These calculated values have been blurred a little, so none is exact

## α-quartz SiO2, first-neighbour pair formed by Ga substituting for Si and Ge occupying one Si site
approximate HSE06 results
charge-neutral pair binding energy: 0 eV